Output of a DFT surrogate for real and hypothetical materials (not simulated directly)

Within ML-r2SCAN meta-GGA, orthorhombic Yb₃Pd₂Ge₂ [#71] is found to have a stiffness coefficient c13 of 55 GPa.